{"compound": "TlSc3O6", "space_group": "Ia-3", "method": "ML-r2SCANh", "remark": "without LO-TO splitting", "highest-frequency Γ mode without LO–TO splitting [cm^-1]": 637}
{"compound": "Zn2SnP4N6O5", "space_group": "Pm", "method": "ML-r²SCAN", "r2SCAN high-frequency relative permittivity": 3.70}
{"compound": "V2AlB2 (201)", "space_group": "P4/mbm", "method": "ML-r²SCAN", "work function φ [eV]": 4.64}
{"compound": "a-(ZnO)0.71(SnO2)0.19(WO3)0.1", "method": "ML-r2SCAN+rVV10", "remark": "a learned potential made the glass", "density [g/cm^3]": 6.18}
{"compound": "BaMgTe2", "space_group": "Pnma", "system": "Te self-interstitial", "method": "ML-HSE06", "remark": "further charges may be stable", "charge-state transition level (+/0) referenced to the VBM [eV]": 0.32}
{"compound": "Ta2CrB6", "space_group": "P6/mmm", "method": "ML-r²SCAN", "predicted bandgap [eV]": 0.00}
{"compound": "Mg3Ce2HfN6", "space_group": "C2/m", "method": "ML-r²SCAN", "predicted bandgap [eV]": 1.53}
{"compound": "Re6NbMo3 (10-1)", "space_group": "P21/m", "method": "ML-r²SCAN", "work function φ [eV]": 4.30}
{"compound": "Tl(0001) on NbC(110) (rock salt structure)", "method": "ML-r2SCAN+rVV10", "remark": "this method failed a lab check", "W_sep [J/m2]": 1.88}
{"compound": "PbSnO3/BaZr0.5Sn0.5O3 interface on SrHf0.75Ti0.25O3(001)", "method": "an ML model of a dielectric-dependent hybrid+SOC", "remark": "this method failed a lab check", "conduction band discontinuity ΔEc (positive if higher in the second layer) [eV]": 2.71}
{"compound": "cubic CuI (110) covered by AlB2 (0001)", "method": "ML-r2SCAN+rVV10 with HSE06 band edges", "remark": "this method failed a lab check", "electron barrier height [eV]": 1.88}
{"compound": "NbGa3 (001)/BaF2 (111)", "method": "ML-r2SCAN+rVV10", "remark": "this method failed a lab check", "W_sep [J/m2]": 0.61}
{"compound": "Mg2Si", "space_group": "Fm-3m", "system": "P on Si's site", "method": "ML-HSE06", "remark": "further charges may be stable", "charge-state transition level (+/0) referenced to the VBM [eV]": 0.56}
{"compound": "Y2S3 (10-11)", "space_group": "R-3c", "system": "from the bulk band edges", "method": "ML-HSE06", "IP [eV]": 7.10}
{"compound": "ZrSe2S (100)", "space_group": "P21/m", "system": "from the bulk band edges", "method": "ML-HSE06", "IP [eV]": 5.71}
{"compound": "Pt2Si (101) (ThH2 type) with a Pb (001) overlayer", "method": "ML-r2SCAN+rVV10", "remark": "this method failed a lab check", "W_sep [J/m2]": 1.69}